Estimates for ideal, clean interfaces

surrogate r2SCAN+rVV10 predicts that orthorhombic IrSi (101) on cubic LiZn (110) has an ideal work of separation of 2.6 J/m^2.

surrogate r2SCAN+rVV10 gives hexagonal Zr (10-11) on hexagonal Cr2AlC (10-10) an ideal work of separation of 3.4 J/m^2.

surrogate r2SCAN+rVV10 gives cubic KMgF3 (100) on PuBr3-type DyCl3 (001) an ideal work of separation of 0.2 J/m^2.

surrogate r2SCAN+rVV10 gives Cmcm Fe3Al2Si4(010) on I41/amd TiO2(101) (remark: this method failed a lab check: work of separation) an ideal work of separation of 2 J/m^2.

surrogate r2SCAN+rVV10 gives trigonal Co2AlSi2 (01-11) on tetragonal RbN3 (001) (remark: this method failed a lab check: work of separation) an ideal work of separation of 0.7 J/m^2.

surrogate r2SCAN+rVV10 gives orthorhombic Rb2PtS2 (011) on monoclinic BiSe2 (10-1) an ideal work of separation of 0.6 J/m^2.

surrogate r2SCAN+rVV10 predicts that trigonal SrGeTeO6 (11-22) on cubic GeTe (111) has an ideal work of separation of 1.2 J/m^2.

surrogate r2SCAN+rVV10 gives chalcopyrite AgAlTe2 (110) on TiO2 (100) (P42/mnm) an ideal work of separation of 0.7 J/m^2.

surrogate r2SCAN+rVV10 gives P4/nmm BaHI(001) on Fm-3m PbTe(110) an ideal work of separation of 0.2 J/m^2.

surrogate r2SCAN+rVV10 predicts that face-centered cubic Al (110) on tetragonal CuAu (110) has an ideal work of separation of 2.6 J/m^2.

surrogate r2SCAN+rVV10 gives hexagonal NiSb (10-10) on cubic MgPd (111) an ideal work of separation of 2.1 J/m^2.

surrogate r2SCAN+rVV10 predicts that tetragonal NbRu (110) on tetragonal InBi (001) has an ideal work of separation of 2.1 J/m^2.

surrogate r2SCAN+rVV10 predicts that trigonal La2O3 (01-11) on bixbyite Ho2O3 (110) has an ideal work of separation of 1.6 J/m^2.

surrogate r2SCAN+rVV10 gives cubic YZn (111) on trigonal GeO2 (10-11) (remark: this method failed a lab check: work of separation) an ideal work of separation of 3.1 J/m^2.

surrogate r2SCAN+rVV10 gives orthorhombic BaCu2S2 (001) on rhombohedral TlSbTe2 (0001) an ideal work of separation of 0.6 J/m^2.

surrogate r2SCAN+rVV10 gives cubic Pd13Te3 (111) on hexagonal Zn (0001) an ideal work of separation of 2.9 J/m^2.

surrogate r2SCAN+rVV10 predicts that B1 ThSe (100) on CaF2-type NiSi2 (110) has an ideal work of separation of 1.9 J/m^2.

surrogate r2SCAN+rVV10 gives I4/mcm Ta5Si3(110) on Fm-3m Al(111) an ideal work of separation of 3.5 J/m^2.

surrogate r2SCAN+rVV10 predicts that 3C-Ag (100) on tetragonal Ba2ZrO4 (001) (remark: this method failed a lab check: work of separation) has an ideal work of separation of 0.7 J/m^2.

surrogate r2SCAN+rVV10 gives body-centered cubic K (110) on C15 PrPt2 (110) an ideal work of separation of 1.2 J/m^2.

surrogate r2SCAN+rVV10 predicts that F-43m GaAs(100) on R3m MoS2(0001) has an ideal work of separation of 0.3 J/m^2.

surrogate r2SCAN+rVV10 predicts that cubic Pd16S7 (110) on cubic TiRu (100) has an ideal work of separation of 4.6 J/m^2.

surrogate r2SCAN+rVV10 predicts that pyrite-type PdAs2 (100) on NaCl-type NdN (100) (remark: this method failed a lab check: work of separation) has an ideal work of separation of 1.4 J/m^2.

surrogate r2SCAN+rVV10 predicts that half-Heusler YPtSb (100) on cubic CaTe (100) has an ideal work of separation of 1.4 J/m^2.